Machine-learning estimates, not calculations

According to surrogate HSE06, interstitial strontium (Sr_{i}) diffusion in cubic Y3Al5O12 [Ia-3d] (garnet, 2+ charge state) has a migration barrier of 1.05 eV. According to surrogate HSE06, F on Sb's site next to interstitial Co in zinc-blende GaSb [F-43m] (remark: shallow levels aren't counted) has a trap level E_t − E_v (1-/1+) of 0.37 eV. According to surrogate HSE06, a Mg_{Si}-Cr_{i} pair in quartz (SiO2) [P3221] (remark: shallow levels aren't counted) has a trap level E_t − E_v (1+/2+) of 0.65 eV. According to surrogate HSE06, a C_{Hf}-In_{Hf} pair in m-HfO2 (remark: shallow levels aren't counted) has a trap level E_t − E_v (0/1+) of 0.78 eV.